Machine-learning estimates for possibly hypothetical materials (not simulated directly):

Q: What does ML-r²SCAN+rVV10 give for monolayer bismuth telluride contacted by iridium(110)?
A: The unrelaxed work of separation W_sep is 3.15 J/m2.

Task: estimate the ML-r²SCAN result for amorphous Te-As-S (30 at.% As and 24 at.% S, balance Te) (remark: a learned potential made the glass).
Answer: dielectric constant κ (static) 20.8

Task: estimate the ML-r²SCAN result for a (001) slab of Ti4NbRh5 [P4/mmm, tetragonal].
Answer: WF 3.65 eV

Q: What does ML-r²SCAN give for LiNd(SO4)2 [P-1, triclinic]?
A: The static dielectric constant κ is 8.3.

Q: What does ML-r²SCAN give for Ba2GeN2 [Cmce, orthorhombic]?
A: The shear modulus G is 21.2 GPa.

Task: estimate the ML-r²SCAN result for the (110) surface of KSrFe3O6 [C2221] (from the bulk band edges).
Answer: ionization potential (IP) 4.96 eV

Q: What does ML-r²SCAN+rVV10 with HSE06 band edges give for a Ti dopant on a Mo site (Ti(Mo)) in WMoS4 [P-3m1, trigonal] (Δμ at the growth limit of lowest defect ΔHf) (remark: further charges may be stable)?
A: The formation energy with the Fermi level at midgap is 0.74 eV.

Q: What does ML-r²SCAN+rVV10 give for amorphous O93H7 at 2.308 g/cm³ (remark: a learned potential made the glass)?
A: The Young's modulus E is 106 GPa.

Q: What does ML-r²SCAN+rVV10 give for amorphous Si21.9B15.9O51.7N10.6 (remark: a learned potential made the glass)?
A: The mass density (ρ) is 2.15 g/cc.

Q: What does ML-r²SCAN+rVV10 with HSE06 band edges give for P-3m1 GST(0001) with a P-4m2 AlGaAs2(100) [zincblende (110)] overlayer?
A: The Ev(AlGaAs2) - Ev(Ge2Sb2Te5) is -0.33 eV.

Q: What does ML-r²SCAN give for a (110) slab of YRu [Pm-3m, cubic]?
A: The E_surf is 1.61 J/m2.

Q: What does ML-r²SCAN+rVV10 give for I4/mmm TaNi2(110) on Pm-3m Cu3Au(111) (remark: this method failed a lab check)?
A: The work of separation is 3.82 J/m2.

Task: estimate the ML-r²SCAN+rVV10 result for nickel(111)/TiSi-terminated pentatitanium trisilicide (0001) (Mn5Si3 structure) (remark: this method failed a lab check).
Answer: work of separation 4.25 J/m2

Q: What does ML-r²SCAN give for Pb-Ta-Ni glass (33 at.% Ta and 10 at.% Ni, balance Pb) (remark: a learned potential made the glass)?
A: The mass density (ρ) is 11.34 g/cc.

Task: estimate the ML-r²SCAN+rVV10 result for YMg2NbCo2Sb2P4 [Ima2, orthorhombic].
Answer: bulk modulus 105 GPa

Q: What does ML-r²SCAN, quasi-harmonic to first order give for CaLaScTe4 [P2/m]?
A: The mean linear thermal expansion coefficient at 300 K from r2SCAN is 12.8 ppm/K.